Approximate values from a learned model for possibly hypothetical materials (not calculations).

ML-r2SCAN with HSE06 band edges run on rhombohedral Ba₂BiO₆Sb (space group R3̄, No. 148), K-on-Ba substitution (K_Ba), growth conditions giving the lowest defect formation energy (remark: further charges may be stable) finished: formation energy for E_F in the middle of the band gap = -0.66 eV
ML-r²SCAN run on Ti₃Pd₅/4H-SiC(0001) stack finished: interfacial energy σ = 1.50 J m-2
an ML model of a dielectric-dependent hybrid with spin–orbit coupling run on junction between SrZrₓHf₁₋ₓO₃ (x = 0.75) and Sr₀.₅Ca₀.₅Sn₀.₂₅Ti₀.₇₅O₃, coherently strained to (001)-oriented SrHfO₃ (remark: this method failed a lab check) finished: hole barrier from SrZr₀.₇₅Hf₀.₂₅O₃ into Sr₀.₅Ca₀.₅Sn₀.₂₅Ti₀.₇₅O₃ = -0.61 eV
ML-HSE06 run on triclinic S₃Tb₂ (space group P1̄, No. 2), S-site vacancy (V_S) (remark: further charges may be stable; 4f levels left out) finished: (+/0) level relative to the valence band maximum = 2.55 eV